Estimated by a model fitted to DFT

{"compound": "P6/mmm YSi2(11-20) on Cmc21 Rb2Se3(110)", "method": "estimated r²SCAN+rVV10", "remark": "this method failed a lab check: work of separation", "work of separation [J/m²]": 0.59}
{"compound": "P63/mmc Ti2GaC(0001) on Fm-3m Cs2TeCl6(100)", "method": "estimated r²SCAN+rVV10", "remark": "this method failed a lab check: work of separation", "work of separation [J/m²]": 0.75}
{"compound": "Ni(111) on NiSi2(111) (fluorite structure)", "method": "estimated r²SCAN+rVV10", "remark": "this method has passed no lab check, and failed one on pairs that react", "work of separation [J/m²]": 3.99}
{"compound": "Pmmn Cu3Al(100) on P-3m1 BaMg2Bi2(10-11)", "method": "estimated r²SCAN+rVV10", "remark": "this method failed a lab check: work of separation", "work of separation [J/m²]": 1.06}
{"compound": "hexagonal Pr(0001)/trigonal CaO2H2(0001) interface", "method": "estimated r²SCAN+rVV10", "remark": "this method failed a lab check: work of separation", "work of separation [J/m²]": 0.77}
{"compound": "tetragonal Sn(100)/orthorhombic Hf3AlN(001) interface", "method": "estimated r²SCAN+rVV10", "work of separation [J/m²]": 2.43}
{"compound": "tetragonal WSi2(110)/hexagonal Cr2AlC(0001) interface", "method": "estimated r²SCAN+rVV10", "work of separation [J/m²]": 5.27}
{"compound": "face-centered cubic Ni(111)/α-Ti3AlC2(0001) interface", "method": "estimated r²SCAN+rVV10", "work of separation [J/m²]": 5.32}
{"compound": "hexagonal Ho(10-11)/tetragonal LaOF(101) interface", "method": "estimated r²SCAN+rVV10", "remark": "this method failed a lab check: work of separation", "work of separation [J/m²]": 1.41}
{"compound": "cubic CaF2(111)/orthorhombic Ag3AsS4(010) interface", "method": "estimated r²SCAN+rVV10", "work of separation [J/m²]": 0.34}
{"compound": "hexagonal ZrNi3(0001)/bcc Na(110) interface", "method": "estimated r²SCAN+rVV10", "work of separation [J/m²]": 1.46}
{"compound": "La(001) on Li2CO3(001) (zabuyelite structure)", "method": "estimated r²SCAN+rVV10", "remark": "this method failed a lab check: a work of adhesion's change between two substrates", "work of separation [J/m²]": 0.43}
{"compound": "Immm V3B4(001) on Pm-3m Ni3Si(110)", "method": "estimated r²SCAN+rVV10", "work of separation [J/m²]": 5.44}
{"compound": "C2/m TaSb2(001) on I4/mcm AgAuF4(112)", "method": "estimated r²SCAN+rVV10", "remark": "this method failed a lab check: work of separation", "work of separation [J/m²]": 4.04}
{"compound": "cubic CeO2(111)/β-Mg2Si(111) interface", "method": "estimated r²SCAN+rVV10", "work of separation [J/m²]": 1.19}
{"compound": "hexagonal LiPd(0001)/tetragonal TlInTe2(110) interface", "method": "estimated r²SCAN+rVV10", "remark": "this method failed a lab check: work of separation", "work of separation [J/m²]": 1.66}